Estimated by a model fitted to DFT

Compound; Theory; Remark; Result
Mg(0001) on Si-ended La2SiO5(010) (X1 oxyorthosilicate structure); surrogate r2SCAN+rVV10; this method failed a lab check: a work of adhesion's change between two substrates; separation work 0.73 J/m^2
rhombohedral RbLaSe2(10-14) on top of tetragonal AgLaOS(001); surrogate r2SCAN+rVV10; -; ideal work of separation (W_sep) 1.03 J/m^2